# Approximate values from a learned model

At the ML-DFT-r2SCAN level, KCaLaH6 (P-6) shows an effective mass of a hole (m*h) of 2.2 m_e.

At the ML-r²SCAN+rVV10 level, the ScB2(0001)/BaI2(001) interface (remark: this method failed a lab check) shows a work of interfacial separation of 0.8 J/m².

At the ML-DFT-r2SCAN level, fluorine in titanium at 700 K shows a grain boundary segregation free energy of -0.2 eV.

At the ML-DFT-r2SCAN level, the (001) surface of Pb3BiAuS5 (Cm) shows a VBM depth below vacuum of 5.1 eV.

According to ML-r²SCAN+rVV10 with HSE06 band edges, Cmce Ba5Sb4(001) on F-43m NbRuSb(100) has a valence band lineup (Ba5Sb4 measured from NbRuSb) of 0.2 eV.

According to ML-DFT-r2SCAN, Zr6Ni16Si7 (Fm-3m) has a bulk resistivity at room temperature of 66 μΩ·cm.

At the ML-DFT-PBEsol level, YIrZn (Pnma) shows a predicted E_gap of 0.0 eV.

At the ML-DFT-r2SCAN level, Li4Zr3S8 (P4132) (temperature: 300 K) shows a monoisotopic lattice thermal conductivity of 1.8 W/mK.

According to ML-DFT-r2SCAN, TiNi8(4 1 1) (I4/mmm) has a surface energy γ of 2.5 J/m².

According to ML-r²SCAN+U, β-MnB4O7 has a heat of formation of -2.6 eV/atom.

At the ML-r²SCAN with HSE06 band edges level, N on S's site in AgCuHgSiS4 (I-4) (in the growth that favours it most) (remark: further charges may be stable) shows an E_form (EF at midgap) of 2.9 eV.

At the ML-DFT-r2SCAN level, one gallium and one germanium atom with their lattice sites swapped in AgGaGeO4 (R3c) (charge: 0) shows a site-exchange energy for two neighboring atoms of 1.0 eV.

At the ML-DFT-r2SCAN level, a Co2Si/Si(001) stack, with H segregated at the interface shows an interface energy E_int of 0.8 J/m².

According to ML-DFT-r2SCAN, Hf8Zr12O37S (P1) has a predicted E_gap of 1.4 eV.

According to ML-r²SCAN+rVV10, Ni(001)/ZnF2(110) (rutile type) (remark: this method failed a lab check) has a work of separation (WoS) of 1.0 J/m².

At the ML-r²SCAN+rVV10 level, SrNiPt (Imma) shows a predicted E_gap of 0.0 eV.